# Surrogate-model predictions (not first-principles results)

| Crystal | Symmetry | Theory | Formation energy [eV/atom] |
|---|---|---|---|
| KBi3Se2I6 | R-3m | ML-r2SCAN+rVV10 | -0.67 |